# Learned estimates of DFT results for materials that may not exist

crystal  space group  system  theory  remark  result
LaScₓIn₁₋ₓO₃ (x = 0.75)–KNbO₃ heterointerface, (001) orientation, at the in-plane lattice constant of BaSnO₃  -  -  an ML model of a dielectric-dependent hybrid + spin-orbit coupling  this method failed a lab check  electron barrier from the first layer into the second -3.30 eV
Si₁₋ₓGeₓ (x = 0.3125)–Si₁₋ₓGeₓ (x = 0.9375) heterointerface, (001) orientation, at the in-plane lattice constant of InP  -  -  ML-HSE06 + spin-orbit coupling  this method failed a lab check  hole barrier from the first layer into the second -0.33 eV
monoclinic ZnNbRb₆KO₇  Pc, #7  -  ML-r2SCAN  -  shear modulus 13.7 GPa
BaCu2Te2  I4/mmm  Cu on Ba's site  ML-r2SCAN+rVV10 with HSE06 band edges  further charges may be stable  transition level above valence band (+1/0) 0.01 eV
monoclinic Zn₄Ag₂Ba₃  C2/m, #12  (010) slab  ML-PBEsol  -  surface energy 0.66 J/m2
monoclinic Eu₇LaO₁₂  C2/m, #12  -  ML-r2SCAN+U  -  predicted band gap 0.44 eV
monoclinic Cd₇Ba₆H₂₆  C2/m, #12  -  ML-r2SCAN  -  hole mass 1.22 m_e
tetragonal Pt₅Sm₄P₇  I-42m, #121  (102) slab  ML-r2SCAN  -  work function 4.15 eV
orthorhombic platinum digermanide (PtGe₂)  Pnnm, #58  (121) slab  ML-r2SCAN+rVV10  -  surface energy 1.28 J/m2
melt-quenched amorphous Si–B–Hf–O–N (23.2 at.% Si, 9.9 at.% B, 3.7 at.% Hf, 52.5 at.% O and 10.7 at.% N)  -  -  ML-r2SCAN with HSE06's shift  a learned potential made the glass; this method failed a lab check  predicted Tauc gap 5.32 eV
hexagonal Sc₆Ca₆Si₉B₁₀O₄₈  P-6m2, #187  -  ML-r2SCAN  -  static dielectric constant 9.7
P-42₁m BaSe₃(100)/Fm-3m ZrO₂(111) heterointerface  -  -  ML-r2SCAN+rVV10 with HSE06 band edges  -  valence offset (film less substrate) 2.13 eV